# Properties predicted by machine learning

[ML-r²SCAN, quasi-harmonic to first order] NaSiSb in #189: direction-averaged linear expansion coefficient αL(300 K) computed with the r2SCAN functional = 22.6 ppm/K
[ML-r²SCAN, quasi-harmonic to first order] MgSnSiO5 in Pnma: direction-averaged linear expansion coefficient αL(300 K) computed with the r2SCAN functional = 5.1 ppm/K
[ML-DFT-r2SCAN] RuAl6 in Cmcm: direction-averaged coefficient of linear thermal expansion (CLTE) at room temperature = 11.5 ppm/K
[ML-r²SCAN, quasi-harmonic to first order] Sc₃Te₄ in #139: direction-averaged linear expansion coefficient αL(300 K) computed with the r2SCAN functional = 13.0 ppm/K